Surrogate-model predictions

cubic FeSi(100) on a cubic CaTe(100) substrate was studied in surrogate r2SCAN+rVV10, where its work of separation equals 1.5 J/m².

cubic LaPb3(100) on a cubic Yb(100) substrate was studied in surrogate r2SCAN+rVV10, where its work of separation equals 1.7 J/m².

Within surrogate r2SCAN+rVV10, pyrochlore Bi2Ru2O7(110) on a cubic RbI(110) substrate (remark: this method failed a lab check: work of separation) is found to have a work of separation of 0.6 J/m².

cubic K2PtCl6(111) on a rhombohedral KYS2(0001) substrate was studied in surrogate r2SCAN+rVV10, where its work of separation equals 0.4 J/m².

hexagonal Mg(10-10) on a cubic TbHg(110) substrate was studied in surrogate r2SCAN+rVV10, where its work of separation equals 1.7 J/m².

Within surrogate r2SCAN+rVV10, hexagonal SrPd5(11-21) on an α-V3S(101) substrate is found to have a work of separation of 3.7 J/m².

Within surrogate r2SCAN+rVV10, body-centered cubic Ta(111) on an orthorhombic Pb2OClF(010) substrate (remark: this method failed a lab check: work of separation) is found to have a work of separation of 1 J/m².

Within surrogate r2SCAN+rVV10, monoclinic Pt3Si(11-1) on a tetragonal Ni3P(101) substrate is found to have a work of separation of 3.3 J/m².

Within surrogate r2SCAN+rVV10, monoclinic Ir4Si5(001) on a SiC(110) [F-43m] substrate (remark: this method failed a lab check: work of separation) is found to have a work of separation of 3.2 J/m².

Within surrogate r2SCAN+rVV10, double perovskite Ca3WO6(001) on an orthorhombic PdSe2(001) substrate is found to have a work of separation of 0.6 J/m².

Within surrogate r2SCAN+rVV10, cubic V3Sb(110) on a ferroelectric orthorhombic HfO2(110) substrate (remark: this method failed a lab check: work of separation) is found to have a work of separation of 3.1 J/m².

Within surrogate r2SCAN+rVV10, TiO2(100) [P4_2/mnm] on a NaCl-type TmN(100) substrate is found to have a work of separation of 0.7 J/m².

cubic TiRu(100) on an orthorhombic Ag2BaSnS4(001) substrate was studied in surrogate r2SCAN+rVV10 (remark: this method failed a lab check: work of separation), where its work of separation equals 2.8 J/m².

R-3m TlBiTe2(10-14) on P42/mnm MgSb2O6(100) was studied in surrogate r2SCAN+rVV10, where its work of separation equals 0.9 J/m².

P4/nmm HfSiS(001) on Pnma ScAlO3(001) was studied in surrogate r2SCAN+rVV10 (remark: this method failed a lab check: work of separation), where its work of separation equals 0.6 J/m².

monoclinic Ir4Si5(001) on a hexagonal YSi2(11-20) substrate was studied in surrogate r2SCAN+rVV10, where its work of separation equals 2.3 J/m².